ML-DD-r2SCANH with spin-orbit coupling predicts that BaSiF6 [#148] has an excess of the least direct gap over the band gap by DD-r2SCANH of 0.01 eV.